Source of all values: a machine-learned model estimating the named method's output, not calculations or measurements. Some random noise has been added.

System: an aluminum–gold defect pair (Al_{i}–Au_{Al}) in AlN; functional: estimated HSE06; binding energy (positive if they attract) (between neutral defects): 6.40 eV.
The estimated HSE06 prediction for the binding energy (positive if they attract) (between neutral defects) of a pair made of ruthenium at an interstitial site and a bismuth substitutional on copper in cuprite (cuprous oxide) is 2.01 eV.
According to estimated HSE06, the binding energy of the complex for neutral defects (energy cost of separating the pair) for vanadium on Mg's site next to interstitial Ti in MgO (Fm-3m) equals 4.6 eV.
Modelling the Mo_W–Ru_i complex in 2H-WSe2 with estimated HSE06, one finds that the pair binding energy (neutral defects, positive means attraction) is 0.93 eV.
